According to ML-r²SCAN+rVV10, a-GeAsTeSe (atomic ratio Ge:As:Te:Se = 13:41:27:19) (remark: a learned potential made the glass) has an energy of formation ΔE$_f$ of 0.04 eV/atom.
At the ML-r²SCAN+rVV10 with HSE06 band edges level, Pmmn RuB2(110) on I4/mmm Sr4P2O(110) (remark: this method failed a lab check) shows an electron Schottky barrier of 1.40 eV.
At the ML-r²SCAN+rVV10 level, a-Ta$_{23.8}$Si$_{5.6}$O$_{70.6}$ (remark: a learned potential made the glass) shows a density of 6.49 g/cm³.
At the ML-HSE06 hybrid DFT level, Sm at the Ge position in tetragonal BeGeP$_2$ (I-42d) (remark: further charges may be stable; 4f levels left out) shows a transition level ε(-1/0) measured from the VBM of 0.27 eV.